## CCaMo2Si2 (P4/mmm, No. 123)
ML-r²SCAN results
reflectance (450 nm): 47.5 %

## Cu3Pt3Au2 (P-1)
ML-r²SCAN results
Debye temperature: 233 K